Rough figures, taken from calculations and perturbed at random.

For the energy of segregation to the interface from within GaN of the AlN/GaN(0001) heterojunction with an interfacial Cl interstitial (2.85×10¹⁴ per cm²), approximate r2SCAN yields -0.23 eV.
[approximate r2SCAN] The metastable transition level ε(-/2-) measured from the VBM for a lanthanum vacancy in hexagonal lanthana (P-3m1, #164) (remark: the host may rearrange around v_La(-1)) is about 0.67 eV.
Density functional theory with approximate r2SCAN puts the highest transition state energy for dopant hopping for diffusion of the In_Au-V_Au complex in Au (gold) (Fm-3m, #225, fcc) at 0.36 eV.
With exchange and correlation described by approximate r2SCAN, the ΔE_m for migration in the (0 0 1) plane for Y migration by the vacancy mechanism in GaN (P63mc, wurtzite, on Ga's site, paired with a vacancy of Ga, charge -3) is 2.70 eV.
Note that the approximate r2SCAN+rVV10 with HSE06 band edges CBM of AlNbO4 relative to PbSe for C2/m AlNbO4(110) on Fm-3m PbSe(110) is 1.74 eV.
The value we adopt for the approximate r2SCAN+rVV10 with HSE06 band edges VBM of PdSe2 relative to MoSSe of monolayer MoSSe stacked on monolayer PdSe2 (remark: this method failed a lab check: barrier for holes) is about -0.64 eV.
Approximate HSE06 predicts the dopant segregation energy (interface minus Si bulk) for Li_i at the Si0.75Ge0.25/Si(001) heterointerface (1.69×10¹⁴ per cm²) (remark: the alloy is an ordered stand-in) to be about -0.02 eV.
Q: What is the approximate HSE06 metastable transition level ε(0/-) measured from the VBM for B on C's site next to Be on Si's site in 4H-SiC (P63mc) (remark: B_C–Be_Si can rearrange into a lower defect)? A: 0.00 eV.
We consider the vacancy-nitrogen pair (V_O–N_O) in rutile tin dioxide (remark: N_O–v_O(+6) may not be converged; the host may rearrange around N_O–v_O(+6)), for which the approximate HSE06 transition level ε(6+/2+) measured from the VBM is about 0.31 eV.
Result for interstitial arsenic (As_i) diffusion in ZrSiO4 (zirconium silicate) (I4_1/amd, #141, zircon-type, q = -1), approximate HSE06 level, E_mig along [0 0 1]: about 0.71 eV.
In this work, the VBM of CdS0.125Se0.875 relative to CdSe for CdS0.125Se0.875/CdSe on CdSe(001) at the approximate HSE06+SOC level is about 0.04 eV.
At the approximate r2SCAN+rVV10 with HSE06 band edges level, the Schottky barrier Φ_p for a MoTe2 (001) [P2_1/m] contact on CdSiAs2 (110) [I-42d] (remark: this method failed a lab check: a barrier's change between two metals on one substrate) is about 0.63 eV.
The 3D migration barrier obtained with approximate r2SCAN for Mn migration by the interstitial mechanism in BN (F-43m, zinc-blende, charge 0, unpaired electrons: 1) (remark: If the spin changes on the way, to 3 unpaired electrons, the barrier in r2SCAN could be as low as 1.60 eV; If the spin changes on the way, to 3 unpaired electrons, the barrier in HSE06 could be as low as 1.38 eV) is 1.77 eV.
Approximate r2SCAN predicts the energy of segregation to the interface from within InP for the In0.5Al0.5As/InP(001) heterojunction with an interfacial F interstitial (1.43×10¹⁴ per cm²) to be about -0.60 eV.
For the nitrogen-aluminum pair (N_O–Al_Sc) in cubic scandia (remark: the host may rearrange around Al_Sc–N_O(+3)), the approximate HSE06 transition level ε(3+/2+) measured down from the CBM is about 4.20 eV.
Our approximate r2SCAN+rVV10 with HSE06 band edges estimate of the VBM of BaGeO3 relative to CdSnAs2 for the BaGeO3 (001) [P2_12_12_1]/CdSnAs2 (110) [I-42d] heterojunction is -3.43 eV.
